formula & symmetry & method & high-frequency dielectric constant \\
\hline
aluminum rhenium oxide AlRe₃O₁₂ & R3m & ML-r²SCANh & 2.57 \\
La2Si2O7 & P-1 & ML-HSE06 hybrid DFT & 3.25 \\